# Estimates from a network trained on simulations for possibly hypothetical materials

amorphous In/Sn-doped TeO<sub>2</sub> (16 cation % In and 5 cation % Sn) by ML-r²SCAN+rVV10 (remark: a learned potential made the glass) => density 5.70 g/cm³
amorphous yttrium-silver (82 at.% Y and 18 at.% Ag) by ML-r²SCAN+rVV10 (remark: a learned potential made the glass) => density 5.17 g/cm³